La2GeO4(SeO3) (P-1) by ML-r²SCAN -> K$_0$ 79 GPa
amorphous Si$_{28}$N$_{46}$B$_{18}$Ni$_8$ (mass density 2.865 g cm⁻³) by ML-r2SCAN+rVV10 (remark: a learned potential made the glass) -> modulus of elasticity 253 GPa
Al alloyed with Mo (T = 400 K) by ML-r²SCAN -> grain boundary segregation free energy -0.4 eV
CaZrV$_2$O$_8$ (I$\bar{4}$m2), Te$_{Zr}$, in the growth environment that most promotes this defect by ML-r2SCAN with HSE06 band edges (remark: further charges may be stable) -> formation energy with the Fermi level at midgap 1.1 eV
Li$_3$IrO$_3$ (P4$_2$/mnm), neutral V$_{Li}$, Li-rich by ML-r²SCAN -> ΔE$_f$ 2.7 eV
MoC$_3$OS$_2$Cl$_7$ (Pc) by ML-r2SCAN+U -> m$_e$* 14 m_0
amorphous 36In$_2$O$_3$–24Ga$_2$O$_3$–40SnO$_2$ (mol%) by ML-r2SCAN+rVV10 (remark: a learned potential made the glass) -> ΔE$_{form}$ -1.8 eV/atom
YCu$_4$Ga (P6$_3$mc) by ML-r²SCAN -> estimated bandgap energy 0.0 eV